Machine-learning estimates, not calculations

Q: What does estimated r2SCAN+rVV10 give for Pt5Se4(001) covered by Ti(10-10)?
A: The work of separation is 3.65 J/m².

Q: What does estimated r2SCAN+rVV10 give for Al3Sc(111)/Li3PO4(110) (remark: this method failed a lab check: a work of adhesion's change between two substrates)?
A: The work of separation is 0.61 J/m².

Q: What does estimated r2SCAN+rVV10 give for Ge4As2Te7(0001) covered by cubic CdS(111)B?
A: The work of separation is 0.37 J/m².

Task: estimate the estimated r2SCAN+rVV10 result for Te2SO7(010) covered by LaTe(100) (remark: this method failed a lab check: work of separation).
Answer: work of separation 0.65 J/m²